* (10-11) CrRu<sub>3</sub>Ga<sub>2</sub> surface in P-3m1: ML-r2SCAN surface energy γ 2.49 J/m2
* AgBi<sub>4</sub>Te<sub>2</sub> in P-3m1: ML-r2SCAN+rVV10 enthalpy of formation -0.07 eV/atom
* (111) NiU<sub>2</sub>S<sub>4</sub> surface in Fd-3m: ML-r2SCAN work function φ 4.12 eV
* C5H10N10O2 in Fdd2: ML-r2SCAN+rVV10 effective mass of a hole (m*<sub>h</sub>) 12.2 m_e
* kesterite Ag<sub>2</sub>ZnSiSe<sub>4</sub>, cobalt-for-zinc substitution (Co<sub>Zn</sub>), growth conditions most conducive to defect formation: ML-r2SCAN with HSE06 band edges (remark: further charges may be stable) energy of defect formation with the Fermi level at the gap centre 0.13 eV
* ZnNiPt2O6 in P2/m, (011) surface, from the bulk band edges: ML-r2SCAN E<sub>vac</sub> − E<sub>VBM</sub> 6.13 eV
* Lu2O2Se in P-3m1: ML-HSE06 electronic contribution to the dielectric constant 5.05
* Cu<sub>5</sub>Hg<sub>2</sub>BeGe<sub>2</sub>Te<sub>10</sub> in P-6m2: ML-r2SCAN ħω_p 1.94 eV
* P63/mmc Cd(10-10) on R-3m CuFeO2(01-12): ML-r2SCAN+rVV10 (remark: this method failed a lab check) interfacial work of separation 0.91 J/m2
* CuCoTiS4 in C2221: ML-rev-vdW-DF2 predicted bandgap 0.00 eV
* BiScO<sub>3</sub> (bismuth scandate) in P2<sub>1</sub>/c: ML-r2SCAN optical dielectric constant calculated with r2SCAN 5.15
* CdS(10-10) with a Sc<sub>5</sub>Si<sub>3</sub> overlayer: ML-r2SCAN interfacial energy σ -1.38 J/m2
* Ca2MgBr6 in P21/c: ML-r2SCAN+rVV10 effective mass of a hole (m*<sub>h</sub>) 3.24 m_e
* Y<sub>2</sub>Ga<sub>3</sub>Al<sub>3</sub>(TiO<sub>3</sub>)<sub>8</sub> in P1: ML-TASK predicted bandgap 0.62 eV
* Be<sub>16</sub>Si<sub>15</sub>B in P2/c: ML-r2SCAN predicted bandgap 0.00 eV
* Cr<sub>3</sub>In/Al<sub>2</sub>O<sub>3</sub> interface: ML-r2SCAN (remark: a learned potential made the glass) unrelaxed W<sub>sep</sub> 0.71 J/m2
* LaYMnCoO<sub>6</sub> in F-43m: ML-r2SCAN+U predicted bandgap 1.41 eV
* (10-14) LuBiS<sub>3</sub> surface in R3c, from the bulk band edges: ML-r2SCAN+rVV10 E<sub>vac</sub> − E<sub>VBM</sub> 5.99 eV
* amorphous Hf59Al28Y13 oxynitride with 37% N: ML-r2SCAN+rVV10 (remark: a learned potential made the glass) volumetric mass density 7.74 g cm⁻³
* Nb<sub>2</sub>NiRuSn<sub>2</sub> in I-42d, hydrogen in an interstitial position (H<sub>i</sub>): ML-HSE06 (remark: further charges may be stable) donor level (1+/0) above E<sub>v</sub> 0.55 eV
* La<sub>5</sub>AsSe<sub>4</sub> in P4/mmm: ML-r2SCAN+rVV10 predicted bandgap 0.00 eV
* In(001)–1L InSe interface: ML-r2SCAN+rVV10 with HSE06 band edges (remark: this method failed a lab check) n-SBH 0.14 eV
* Y<sub>3</sub>Si<sub>6</sub>Bi<sub>6</sub>Br<sub>10</sub>Cl<sub>5</sub>O<sub>18</sub> in P-1: ML-HSE06 electronic contribution to the dielectric constant 3.64
* Sc<sub>2</sub>TiMn<sub>3</sub>O<sub>9</sub> in Cmc2<sub>1</sub>: ML-HSE06 electronic contribution to the dielectric constant 5.11